Predictions of a model fitted to DFT for real and hypothetical materials.

formula  method  remark  ideal work of separation (W_sep) [J m⁻²]
Pmmn CrSBr(001) on an I4₁22 CdAs₂(100) substrate, lattice match 2  ML-r2SCAN+rVV10  this method failed a lab check  0.23